Machine-learning estimates for known or invented materials (not first-principles results).

Calculations on the GaAs1−xSbx (x = 0.125)/ZnxMg1−xSe (x = 0.6875) interface on a (001) InP substrate with ML-HSE06+SOC (remark: this method failed a lab check) yield a valence band discontinuity ΔE_v (positive if higher in GaAs0.875Sb0.125) of 1.31 eV.
With ML-HSE06+SOC, we obtain for the GaAs1−xSbx (x = 0.875)/AlAs1−xSbx (x = 0.875) interface on a (001) In0.3125Al0.6875Sb substrate (remark: this method failed a lab check) a valence band discontinuity ΔE_v (positive if higher in GaAs0.125Sb0.875) of 0.49 eV.
Calculations on In0.1875Al0.8125Sb/In0.4375Al0.5625As on GaSb(110) with ML-HSE06+SOC (remark: this method failed a lab check) yield a valence band discontinuity ΔE_v (positive if higher in In0.1875Al0.8125Sb) of 0.53 eV.
Calculations on the In0.375Ga0.625As0.8125Sb0.1875/In0.5Al0.5As0.75P0.25 interface on a (110) InP substrate with ML-HSE06+SOC (remark: this method failed a lab check) yield a valence band discontinuity ΔE_v (positive if higher in In0.375Ga0.625As0.8125Sb0.1875) of 0.56 eV.
With ML-HSE06+SOC, we obtain for the InxAl1−xAs (x = 0.4375)/InxAl1−xAs (x = 0.8125) interface on a (001) InP substrate (remark: this method failed a lab check) a valence band discontinuity ΔE_v (positive if higher in In0.4375Al0.5625As) of -0.27 eV.
Calculations on In0.3125Al0.6875As0.3125Sb0.6875/In0.625Al0.375As0.75Sb0.25 on InP(001) with ML-HSE06+SOC (remark: this method failed a lab check) yield a valence band discontinuity ΔE_v (positive if higher in In0.3125Al0.6875As0.3125Sb0.6875) of 0.25 eV.
Calculations on the Al0.25Ga0.75As0.875P0.125/AlxGa1−xAs (x = 0.4375) interface on a (001) GaAs substrate with ML-HSE06+SOC (remark: this method failed a lab check) yield a valence band discontinuity ΔE_v (positive if higher in Al0.25Ga0.75As0.875P0.125) of 0.07 eV.
Calculations on In0.375Al0.625Sb/AlAs0.4375Sb0.5625 on InAs(001) with ML-HSE06+SOC (remark: this method failed a lab check) yield a valence band discontinuity ΔE_v (positive if higher in In0.375Al0.625Sb) of 0.47 eV.
With ML-HSE06+SOC, we obtain for the In0.4375Ga0.5625As0.1875P0.8125/In0.1875Al0.3125Ga0.5Sb interface on a (001) Ge substrate (remark: this method failed a lab check) a valence band discontinuity ΔE_v (positive if higher in In0.4375Ga0.5625As0.1875P0.8125) of -1.38 eV.
Calculations on the In0.25Ga0.75As0.1875Sb0.8125/In0.125Ga0.875As0.1875Sb0.8125 interface on a (110) GaSb substrate with ML-HSE06+SOC (remark: this method failed a lab check) yield a valence band discontinuity ΔE_v (positive if higher in In0.25Ga0.75As0.1875Sb0.8125) of 0.01 eV.
With ML-HSE06+SOC, we obtain for the In0.0625Al0.9375As0.4375Sb0.5625/ZnSe interface on a (110) GaAs substrate (remark: this method failed a lab check) a valence band discontinuity ΔE_v (positive if higher in In0.0625Al0.9375As0.4375Sb0.5625) of 1.47 eV.
Calculations on Hg0.25Cd0.75Te/Hg0.4375Zn0.5625Te on CdTe(001) with ML-HSE06+SOC (remark: this method failed a lab check) yield a valence band discontinuity ΔE_v (positive if higher in Hg0.25Cd0.75Te) of -0.19 eV.
Calculations on GaAs0.9375Sb0.0625/Si on Ge(001) with ML-HSE06+SOC (remark: this method failed a lab check) yield a valence band discontinuity ΔE_v (positive if higher in GaAs0.9375Sb0.0625) of 0.16 eV.
With ML-HSE06+SOC, we obtain for the InxGa1−xP (x = 0.5)/AlxGa1−xAs (x = 0.1875) interface on a (001) GaAs substrate (remark: this method failed a lab check) a valence band discontinuity ΔE_v (positive if higher in In0.5Ga0.5P) of -0.36 eV.
With ML-HSE06+SOC, we obtain for the MgSe/HgxMg1−xTe (x = 0.6875) interface on a (001) CdTe substrate (remark: this method failed a lab check) a valence band discontinuity ΔE_v (positive if higher in MgSe) of -1.31 eV.
Calculations on the AlAs1−xSbx (x = 0.75)/InP interface on a (001) In0.5625Ga0.4375As substrate with ML-HSE06+SOC (remark: this method failed a lab check) yield a valence band discontinuity ΔE_v (positive if higher in AlAs0.25Sb0.75) of 0.70 eV.